## Y<sub>7</sub>Sc<sub>7</sub>Be<sub>2</sub>CuPt<sub>42</sub> in P4/mmm
ML-r2SCAN meta-GGA results
min. plasma freq.: 3.04 eV

## Cr<sub>4</sub>Mn<sub>5</sub> in I4/mmm
ML-r2SCAN meta-GGA results
min. plasma freq.: 3.47 eV

## EuMo2Si2 in Cc
ML-r2SCAN meta-GGA results
min. plasma freq.: 1.55 eV

## Ca<sub>4</sub>Co<sub>2</sub>CuPt<sub>9</sub> in Pm
ML-r2SCAN meta-GGA results
min. plasma freq.: 2.18 eV